These calculated values have been blurred a little, so none is exact

compound & symmetry & system & functional & remark & Eb (positive if bound) for F_{O}⁺¹ + La_{Hf}⁺¹ ⇌ (F_{O}-La_{Hf})⁺² [eV] \\
\hline
o-hafnium oxide & Pca2_1 & lanthanum–fluorine defect pair (LaHf–FO) & approximate hybrid DFT (HSE06) & the host may rearrange around F_O–La_Hf(+2); the host may rearrange around La_Hf(+1) & 0.13 \\